Compound, Functional, Remark, Electron barrier from the first layer into the second [eV]
"junction between InAs1−xSbx (x = 0.0625) and AlxGa1−xSb (x = 0.5), strained to GaSb (110)", ML-HSE06+SOC, this method failed a lab check, 1.3